ML-r2SCAN+rVV10 predicts that a-Ta2O5-Al2O3 (46 mol% Al2O3, balance Ta2O5) (remark: a learned potential made the glass) has a Young modulus of 107 GPa.

ML-HSE06 gives cubic C6 N6 Pt1 Ti1 (space group Fm-3m) an electronic dielectric constant of 2.93.

ML-r2SCAN with HSE06 band edges predicts that a Ba vacancy (V_{Ba}) in monoclinic Ba1 O3 Sn1 (space group P2_1/c) (at the chemical potential limit most favorable to the defect) (remark: further charges may be stable) has a ΔH_f (E_F = E_VBM + E_g/2) of 2.60 eV.

ML-HSE06 gives tetragonal Na2 O7 Os2 Sr1 (space group I4/mmm) an estimated band gap E_g of 1.90 eV.

ML-r2SCAN predicts that amorphous Zr86Ta14 oxide (remark: a learned potential made the glass) has a static relative permittivity ε_r of 23.7.

ML-r2SCAN predicts that monoclinic La4 Rh1 Sb1 (space group C2/c) has a modulus of elasticity in shear of 15.5 GPa.

ML-r2SCAN+rVV10 predicts that a-S38Te34Sb16Ge12 (remark: a learned potential made the glass) has a Young modulus of 18.7 GPa.

ML-r2SCAN predicts that Au5Sn on InAs(001) has an interface energy E_int of 0.30 J/m^2.